Throughout this document, values are a machine-learned model's estimates of what the named functional would produce, not calculations or measurements. Some random noise has been added.

Our surrogate HSE06 estimate of the binding energy (energy released when two neutral defects form a neutral pair) for the nearest-neighbour configuration of the Sc-on-Ce substitution and the Zr interstitial in CeO2 is 2.3 eV.
Next is Sn occupying one Si site located at the Si(001)/AuSn boundary (remark: an idealized interface), where surrogate r2SCAN puts the segregation energy (minimum dopant energy over interface sites minus its energy within the semiconductor) at about -0.3 eV.
The predicted binding energy (neutral pair relative to its separate neutral parts, positive if bound) for the nearest-neighbour pair of an extra Ni atom between lattice sites and the Zr interstitial in polar orthorhombic HfO2, using surrogate HSE06, is about 0.6 eV.
For the segregation energy (dopant energy at the best interface site minus that inside the semiconductor) of an interstitial Sc atom at the interface of CaGe on Si(110) (remark: an idealized interface), surrogate r2SCAN yields -1.5 eV.
Modelling one B atom in an interstitial position placed at the Cu-on-Si(111) interface (remark: an idealized interface) with surrogate r2SCAN, one finds that the interfacial segregation energy (energy at the preferred interface site, taking the semiconductor interior as zero) is about -2.8 eV.
The value we adopt for the surrogate HSE06 pair binding energy (neutral charge states, negative if unbound) of a pair of adjacent defects in monolayer WS2 comprising F substituting for S and one S atom adsorbed on the sheet is 2.8 eV.
For a system consisting of an extra Li atom between lattice sites located at the Si(001)/HfGe boundary (remark: an idealized interface), the surrogate r2SCAN segregation energy (energy change on moving the dopant from inside the semiconductor to its most stable interface site) is -0.9 eV.
Surrogate HSE06 | one Zn atom in an interstitial position directly beside the Mn interstitial in Hf0.5Zr0.5O2 in hafnia's polar orthorhombic form, with Hf and Zr in alternate (001) planes (remark: all defects neutral) | defect-defect binding energy | 0.45 eV
Method: surrogate r2SCAN+rVV10; property: relaxed adhesion energy (work per area to split the interface, minimized over which surface keeps the impurity); structure: AgMg(110) bonded to fluorite-type CoSi2(111) with 0.88 ML of Cr in between (remark: this method has passed no lab check, and failed one on pairs that react); value: 2.7 J/m².
At the surrogate r2SCAN+rVV10 level, the impurity-modified work of separation for Ag(001) in contact with Ru-ended caesium chloride-type RuSi(111) across an interface containing 9.4e14 atoms/cm² of H (remark: this method has passed no lab check, and failed one on pairs that react) is about 2.1 J/m².
For Te occupying one Si site in the interfacial region of Hf5Si3/SiGe(110) (remark: an idealized interface), we find the surrogate r2SCAN interfacial dopant segregation energy to be -2.6 eV.
